{"compound": "monolayer WSSe (S side down) contacted by palladium(100)", "method": "ML-r2SCAN+rVV10 with HSE06 band edges", "remark": "this method failed a lab check", "n-type SBH [eV]": 0.91}
{"compound": "monoclinic La4N2S3", "space_group": "C2/c", "system": "S self-interstitial, Δμ at the growth limit of lowest defect ΔH_f", "method": "ML-r2SCAN+rVV10 with HSE06 band edges", "remark": "further charges may be stable", "formation energy for E_F in the middle of the band gap [eV]": 2.74}
{"compound": "monoclinic Ti2O2F3", "space_group": "Cc", "method": "ML-r2SCAN+U", "E_form [eV/atom]": -3.50}
{"compound": "Co7Sn8", "space_group": "P2/m", "method": "ML-r²SCAN", "electron-phonon resistivity at 300 K [μΩ-cm]": 38.1}
{"compound": "orthorhombic YIn5Al2", "space_group": "Immm", "method": "ML-r²SCAN", "plasma frequency [eV]": 5.81}
{"compound": "tetragonal Sr4YSe5", "space_group": "I4/m", "method": "ML-r2SCAN+rVV10", "G [GPa]": 34.6}
{"compound": "fcc Pt", "system": "dilute In solute", "method": "ML-r²SCAN", "solution energy E_sol (elemental solute reference) [eV]": -1.69}
{"compound": "Y5RhZn4", "space_group": "P4/mmm", "system": "(001) surface", "method": "ML-r²SCAN", "E_ads(H) from r2SCAN [eV]": -0.75}
{"compound": "Cmcm ZrSi2(010) on Immm Nb3B4(001)", "method": "ML-r2SCAN+rVV10", "remark": "this method failed a lab check", "W_sep [J/m2]": 4.60}
{"compound": "tetragonal HSrN", "space_group": "P4_2/mmc", "system": "for T = 300 K", "method": "ML-r²SCAN", "phonon thermal conductivity of the isotopically pure crystal [W/(m·K)]": 6.0}
{"compound": "amorphous Ge13Te40Se39S8", "method": "ML-r2SCAN with HSE06's shift", "remark": "a learned potential made the glass; this method failed a lab check", "estimated Tauc gap [eV]": 0.93}
{"compound": "CaPd2As2", "space_group": "I4/mmm", "system": "(103) surface", "method": "ML-r²SCAN", "work function Φ [eV]": 4.04}
{"compound": "a-Hf-Mg-O-N (cation ratio Hf:Mg = 84:16, N/(N+O) = 0.85)", "method": "ML-r2SCAN+rVV10", "remark": "a learned potential made the glass", "formation energy per atom [eV/atom]": -1.99}
{"compound": "Mn8Cu6Re3Si4", "space_group": "P-31m", "method": "ML-r²SCAN", "electron-phonon resistivity at 300 K [μΩ-cm]": 77}
{"compound": "cubic yttrium dodecaboride (110) on top of silica(100) [I-42d]", "method": "ML-r2SCAN+rVV10 with HSE06 band edges", "remark": "this method failed a lab check", "n-type SBH [eV]": 3.01}
{"compound": "β-Ga0.5Al1.5O3/β-Al0.5In0.25Ga1.25O3 heterojunction on a (−201) β-AlIn0.25Ga0.75O3 substrate", "method": "an ML model of a dielectric-dependent hybrid with spin–orbit coupling", "remark": "this method failed a lab check", "valence-band offset (first layer minus the second layer) [eV]": -0.55}
{"compound": "monoclinic AgAlMo2O8", "space_group": "C2/c", "method": "ML-r²SCAN", "E_form [eV/atom]": -2.12}
{"compound": "cubic xenon(111) covered by hexagonal cadmium sulfide (11-20)", "method": "ML-r2SCAN+rVV10 with HSE06 band edges", "valence-band offset (film minus the substrate) [eV]": 1.65}
{"compound": "Ca3Zn4Ga2", "space_group": "C2/m", "method": "ML-r²SCAN", "G [GPa]": 32.1}
{"compound": "cubic titanium nitride (100) on top of rhombohedral barium hexafluorostannate (10-10), fit 4", "method": "ML-r2SCAN+rVV10 with HSE06 band edges", "remark": "this method failed a lab check", "n-type SBH [eV]": 0.77}
{"compound": "amorphous aluminum bismuth oxide (Bi/(Al+Bi) = 0.33)", "method": "ML-r2SCAN+rVV10", "remark": "a learned potential made the glass", "formation energy per atom [eV/atom]": -2.59}
{"compound": "rhombohedral Bi2HgTe4", "space_group": "R-3m", "system": "Bi and Hg on each other's sites, charge: 0", "method": "ML-r2SCAN+rVV10", "close anti-site pair energy [eV]": 0.42}
{"compound": "monoclinic ordered ZnSiAs0.5Sb1.5 (001) surface", "space_group": "C2", "system": "from the bulk band edges", "method": "ML-HSE06", "ionization potential (IP) [eV]": 4.58}
{"compound": "tetragonal Zr2Ni(101) on top of monoclinic magnesium metagermanate (110)", "method": "ML-r2SCAN+rVV10 with HSE06 band edges", "remark": "this method failed a lab check", "n-type SBH [eV]": 0.29}
{"compound": "a-Zr–Te–Se (29 at.% Zr, 41 at.% Te and 30 at.% Se)", "method": "ML-r2SCAN with HSE06's shift", "remark": "a learned potential made the glass; this method failed a lab check", "estimated Tauc gap [eV]": 1.23}
{"compound": "a-Si0.38Al0.33La0.29Ox", "method": "ML-HSE06", "remark": "a learned potential made the glass", "estimated E_g (with band tails) [eV]": 5.62}
{"compound": "Bi2FeTe5", "space_group": "P2/m", "system": "(111) surface", "method": "ML-RPBE", "RPBE-calculated hydrogen adsorption energy ΔE_H* [eV]": 0.30}
{"compound": "amorphous Ni–Ge–P alloy (79 at.% Ni, 7 at.% Ge and 14 at.% P)", "method": "ML-r²SCAN", "remark": "a learned potential made the glass; the modulus is about 15% above a fully relaxed glass's", "tensile modulus [GPa]": 115}
{"compound": "orthorhombic HgGa4S7", "space_group": "Pmn2_1", "method": "ML-r²SCAN", "G [GPa]": 18.3}
{"compound": "trigonal MnIrPdAl", "space_group": "P-3m1", "method": "ML-r²SCAN", "E_form [eV/atom]": -0.68}
{"compound": "amorphous SiO2/HfO2 stack with an oxide layer whose cations are 75% phosphorus and 25% titanium", "method": "ML-r²SCAN", "remark": "a learned potential made the glass; this method failed a lab check; the HfO2 is largely crystalline", "change in threshold voltage [V]": -0.424}